Machine-learning estimates, not calculations

{"compound": "P-6m2 WN(10-10) on I4/mmm NbPd3(112)", "method": "ML-estimated r2SCAN+rVV10", "work of interfacial separation [J m⁻²]": 2.3}
{"compound": "cubic NiMnSb(111)/hexagonal close-packed Os(0001) interface", "method": "ML-estimated r2SCAN+rVV10", "work of interfacial separation [J m⁻²]": 4.13}
{"compound": "P63/mmc Sr(0001) on Pm-3m TaIr3(111)", "method": "ML-estimated r2SCAN+rVV10", "work of interfacial separation [J m⁻²]": 2.63}
{"compound": "TiAl(101) on top of B-terminated MgB₂(101̄4)", "method": "ML-estimated r2SCAN+rVV10", "remark": "this method has passed no lab check, and failed one on pairs that react", "work of separation (WoS) [J m⁻²]": 2.64}
{"compound": "Fd-3m LiGa(111) on Fm-3m Ag(111)", "method": "ML-estimated r2SCAN+rVV10", "work of interfacial separation [J m⁻²]": 1.26}
{"compound": "P42/mnm MgF2(101) on P63/mmc BaNiO3(10-10)", "method": "ML-estimated r2SCAN+rVV10", "work of interfacial separation [J m⁻²]": 0.65}
{"compound": "tetragonal BaS₃(101)/trigonal Se(101̄0) interface", "method": "ML-estimated r2SCAN+rVV10", "work of interfacial separation [J m⁻²]": 0.33}
{"compound": "cubic Nb₃Sn(100)/cubic HoTe(100) interface", "method": "ML-estimated r2SCAN+rVV10", "work of interfacial separation [J m⁻²]": 1.87}